These calculated values have been blurred a little, so none is exact.

With approximate r2SCAN+rVV10 with HSE06 band edges, the barrier height for electrons going from BiI3 to BiITe for a bilayer with BiITe on top of BiI3 is -0.22 eV.
For the barrier height for holes going from WSe2 to BiTeBr for a bilayer with BiTeBr on top of WSe2 (remark: unreliable, as it has next to no gap; this method failed a lab check: barrier for holes), the approximate r2SCAN+rVV10 with HSE06 band edges value is 1.95 eV.
Approximate r2SCAN (VASP, relaxed) segregation energy E_seg from the bulk for Se for Ge in the film (site 33, with 5 Ti, 2 Ge and 1 Si as neighbours) at a contact of amorphous Ti0.50(Si,Ge)0.50 on Si0.5Ge0.5, wide sample 9: about -2.36 eV.
Estimated interstitial energy in the germanium interior with respect to the main interface site for H as an interstitial at the interface of Ge on Si0.25Ge0.75(001) (1.59×10¹⁴ per cm²) (remark: the alloy is an ordered stand-in) (approximate HSE06): 0.04 eV.
Here the impurity-vacancy binding energy (positive for attraction) for copper-vacancy-assisted migration of copper-site tantalum in fcc Cu is given by approximate r2SCAN as about 0.03 eV.
For a bilayer with CdBr2 on top of LaOI (remark: this method failed a lab check: barrier for holes), we find the approximate r2SCAN+rVV10 with HSE06 band edges barrier height for holes going from LaOI to CdBr2 to be 0.9 eV.
The entry for a Σ5(210) Ir GB with Si_i at site 1 records the approximate LDA (VASP, on a learned potential's structure, mesh ang: 32) mean segregation energy ΔE_seg per point defect as -1.68 eV.
Approximate r2SCAN | a Σ19(116) Cu grain boundary with C at interstitial sites 1 and 3 and at the loose substitutional site in a 2-fold supercell | mean segregation energy ΔE_seg per point defect | -0.8 eV
Within approximate r2SCAN, the mean segregation energy ΔE_seg per point defect for a Σ11(113) grain boundary in Cu with B in hole 1 and H in hole 2 comes to -0.6 eV.
The approximate r2SCAN prediction for the upper-bound migration barrier for 3D percolation of diffusion of interstitial helium in rutile TiO2 (charge state 0) is about 0.75 eV.
If approximate HSE06 is used for an oxygen–titanium defect pair (O_i–Ti_Hf) in m-HfO2, the resulting trap depth Ec − Et (2-/3-) is 1.5 eV.
The approximate HSE06 prediction for the trap level Et − Ev (0/-) of Cl on O's site next to a vacancy of Al in α-Al2O3 (R-3c) (remark: Cl_O–v_Al can rearrange into a lower defect) is 1.15 eV.
For the pair binding energy (energy cost of separating the pair) for neutral defects for a fluorine–aluminum defect pair (F_O–Al_Ge) in α-quartz GeO2, the approximate HSE06 value is about 5.29 eV.
Approximate dielectric-dependent hybrid + spin-orbit coupling barrier height for holes going from β-Al0.75Ga1.25O3 to β-Ga2O3 for β-Al0.75Ga1.25O3/β-Ga2O3 on β-Ga2O3(010) (remark: this method failed a lab check: barrier for holes): -0.04 eV.
For a system consisting of an indium–boron defect pair (In_Ge–B_Ge) in diamond-cubic Ge, the approximate HSE06 pair binding energy (energy cost of separating the pair) for B_Ge (q = -1) + In_Ge (q = -1) -> (B_Ge-In_Ge) (q = -2) is about -0.2 eV.
What does approximate r2SCAN give for the segregation energy from bulk Si of a substitutional Zn impurity (Ge or Si site) at the Si0.5Ge0.5-on-Si(110) interface (0.6×10¹⁴ per cm²) (remark: the alloy is an ordered stand-in)? about -0.46 eV.
Next is a niobium–nitrogen defect pair (Nb_Hf–N_O) in monoclinic HfO2 (remark: the host may rearrange around N_O–Nb_Hf(+4)), where approximate r2SCAN puts the trap level Et − Ev (4+/3+) at 0.36 eV.
